Machine-learning estimates, not calculations

ML-estimated r2SCAN+rVV10 predicts that ScS(100) deposited on YCu5(10-10) has a work of separation of 1.46 J/m2.